Surrogate-model predictions for materials that may not exist (not first-principles results).

| formula | space group | functional | remark | result |
|---|---|---|---|---|
| Al0.75Ga0.25N/In0.25Al0.75N on ZnO(0001) | - | ML-HSE06 + SOC | this method failed a lab check | conduction-band offset (In0.25Al0.75N minus Al0.75Ga0.25N) -0.7 eV |
| RhYSb2 | Cmcm, #63 | ML-rev-vdW-DF2 | - | predicted bandgap 0.0 eV |
| GaAs/Hg0.6875Zn0.3125S0.75Se0.25 grown on Ge(110) | - | ML-HSE06 + SOC | this method failed a lab check | conduction-band offset (Hg0.6875Zn0.3125S0.75Se0.25 minus GaAs) -1.0 eV |
| Ruddlesden–Popper Sn2Sr3O7 | Cmc2_1, #36 | ML-r²SCAN | - | compression modulus 132 GPa |